Surrogate-model predictions

At the surrogate r²SCAN+rVV10 level, Pm-3m NbRh3(110) on P42/mnm IrO2(100) shows a work of interfacial separation of 3.92 J/m^2.
According to surrogate r²SCAN+rVV10, Nb(100) on HfH$_{2}$(112) has a work of interfacial separation of 3.57 J/m^2.
At the surrogate r²SCAN+rVV10 level, Pm-3m YAg(110) on R-3 Mo3Te4(01-12) shows a work of interfacial separation of 1.57 J/m^2.
According to surrogate r²SCAN+rVV10, La$_{3}$TaO$_{7}$(001) on La$_{2}$Hf$_{2}$O$_{7}$(110) has a work of interfacial separation of 1.57 J/m^2.